All values below are estimates from a machine-learned model of what the named method would give, not calculations or measurements. Some random noise has been added.

What does estimated HSE06 give for the binding energy of the added interstitial of a complex of one vacancy and one N on adjoining lattice sites in Si after capturing an interstitial vanadium atom (remark: all defects neutral)? 2.90 eV.
Here the attachment energy (one extra neutral interstitial joining a neutral cluster, positive if bound) for the complex formed when the S interstitial joins a vacant site bordered by four Sb in substitutional positions in silicon is given by estimated HSE06 as about 0.1 eV.
The table lists the estimated r2SCAN segregation energy (negative when the best interface site is more stable than a site inside the semiconductor) for an extra O atom between lattice sites at the interface of Si(001) with an overlayer of Na (bcc) (remark: an idealized interface) as -1.9 eV.
Estimated r2SCAN+rVV10 predicts the work of separation (relaxed, with the impurity staying on whichever surface gives the lower energy) for the Pt(111)/La2O3(0001) (A-type sesquioxide structure) interface with a sheet density of 5.3e14 S atoms per cm² (remark: this method failed a lab check: a work of adhesion's change between two substrates) to be 0.82 J/m².
Within the estimated r2SCAN approximation, the segregation energy per dopant atom for an interstitial Ru atom at the interface of Sb on Si(001) (remark: an idealized interface) takes the value about -0.39 eV.
